formula; space group; case; method; remark; result
FeRhSi2; P21, #4; -; ML-DFT-r2SCAN; -; formation energy -0.49 eV atom⁻¹
Zn2Ga4Ni3Ge3; R3m; -; ML-r2SCAN, from the Fermi surface; -; mean plasma frequency 5.49 eV
I4/mmm Ba2SnO4(001) on Pmn21 Cu2CdGeS4(010); -; -; ML-r2SCAN+rVV10; this method failed a lab check; interfacial work of separation 0.55 J/m²
tetragonal PdSe(110) on top of cubic PbSe(110); -; -; ML-r2SCAN+rVV10 with HSE06 band edges; -; valence band offset Ev(PdSe) − Ev(PbSe) -0.70 eV
BaTi3O7; R3m, #160; -; ML-DFT-r2SCAN; -; static relative permittivity 35.3
In11Si7Se82 glass; -; -; ML-r2SCAN with HSE06's shift; "a learned potential made the glass; this method failed a lab check"; predicted optical band gap Eg from the Tauc plot 1.40 eV
Ta4SbS; Pmma, #51; (001)-oriented surface; ML-DFT-r2SCAN; -; WF 4.34 eV
SrZrSi2O7; C2, #5; Sr-site Li; ML-DFT-HSE06; further charges may be stable; transition level ε(+1/0) measured from the VBM 0.14 eV
CuMgCr2O8; C2/m, #12; (100)-oriented surface, from the bulk band edges; ML-r2SCAN+U; -; E_vac − E_VBM 8.24 eV
VNi2Ga/AlN(0001) Schottky junction; -; -; ML-r2SCAN with HSE06 band edges; this method failed a lab check; n-type barrier height 2.40 eV
SrZrF6; R-3m; -; ML-DFT-r2SCAN; -; bulk modulus B0 72 GPa
In0.1875Ga0.8125As0.4375Sb0.5625/In0.8125Al0.125Ga0.0625As0.75Sb0.25 on InAs0.125P0.875(001); -; -; ML-HSE06 + SOC; this method failed a lab check; conduction band offset Ec(In0.8125Al0.125Ga0.0625As0.75Sb0.25) − Ec(In0.1875Ga0.8125As0.4375Sb0.5625) -0.33 eV
BaSe; Fm-3m; N on Se's site; ML-r2SCAN+rVV10 with HSE06 band edges; further charges may be stable; transition level ε(0/-1) measured from the VBM 1.79 eV
R-3 CrBr3(0001) on I-42d CuInSe2(110), fit 2; -; -; ML-r2SCAN+rVV10 with HSE06 band edges; -; valence band offset Ev(CrBr3) − Ev(CuInSe2) -1.79 eV
Na2GeP4O12; C2/c; -; ML-DFT-r2SCAN; -; effective mass (holes) 5.1 m_0
CuAlS2; I-42d; N on S's site; an ML model of the study of a defect (r2SCAN, against HSE06's band edges); further charges may be stable; defect formation energy (DFE) with EF at the center of the band gap, under defect-favoring growth conditions 1.25 eV
tetragonal Ta3B2(100) on top of delafossite CuCrO2(11-20), lattice match 3; -; -; ML-r2SCAN+rVV10; this method failed a lab check; interfacial work of separation 3.11 J/m²
CuAl2-type FeSn2(110) on top of cubic KTaO3(110); -; -; ML-r2SCAN+rVV10; this method failed a lab check; interfacial work of separation 0.82 J/m²
NaCa12H24N9; P63/m, #176; -; ML-DFT-r2SCAN; -; effective mass (holes) 5.6 m_0
largely disordered BeIr gate electrode on a-Al2O3; -; -; ML-DFT-r2SCAN; a learned potential made the glass; work of separation W_sep without relaxation 2.69 J/m²
hexagonal Ru7B3(0001) on top of trigonal BaMg2Sb2(0001); -; -; ML-r2SCAN+rVV10; this method failed a lab check; interfacial work of separation 2.77 J/m²
amorphous Ge0.6Mg0.4O1.6 on Ge; -; -; ML-r2SCAN with hybrid band edges; "a learned potential made the glass; this method failed a lab check"; conduction band offset Ec(Ge0.6Mg0.4O1.6) − Ec(Ge) 1.55 eV
cubic ScSb(100)/γ-AgI(100) interface, lattice match 2; -; -; ML-r2SCAN+rVV10 with HSE06 band edges; this method failed a lab check; n-type barrier height 1.06 eV
ZrO2; Fm-3m, #225; Zr-on-O antisite; ML-DFT-HSE06; further charges may be stable; transition level ε(+1/0) measured from the VBM 4.00 eV